At the ML-r²SCAN+rVV10 shifted to the HSE06 gap level, Tl4PaSe4 (C2/m) shows an E_onset (direct absorption, α = 10/μm) of 3.39 eV.